This document contains no calculations or measurements, only machine-learned estimates of what each named method would give. Some random noise has been added.

When interstitial oxygen at an interface site in the IrGe/Ge (110) stack (remark: an idealized interface) is treated with estimated r²SCAN, the minimum segregation energy (interface minus semiconductor interior, at the most favourable site) is -1.53 eV.
In the case of a Zr–Mn defect pair (Zr<sub>i</sub>–Mn<sub>i</sub>) in diamond-cubic germanium (No. 227), the association energy (positive means attraction) for neutral defects from estimated HSE is 1.95 eV.
For reference, the estimated r2SCAN+rVV10 interfacial work of separation (both surfaces relaxed, impurity retained by the one that binds it more strongly) for Cu (111) in contact with Ta3N5 (011) (pseudobrookite structure) across an interface containing carbon at 13.4 atoms per nm² (remark: this method failed its lab check) is 0.95 J/m².
Checked the estimated r2SCAN+rVV10 relaxed separation work for CuAu (101) bonded to WO2 (100) (tugarinovite structure) with silicon at an areal density of 9.4 nm^-2 in between (remark: this method has passed no lab check, and failed one on pairs that react) and got about 1.6 J/m².
For Cd (0001) on V-terminated VB2 (0001) (aluminium diboride structure) with 7.4 titanium atoms per square nanometre where the two meet (remark: not checked against measurements), the impurity-modified work of separation at the estimated r²SCAN level of theory is 2.8 J/m².
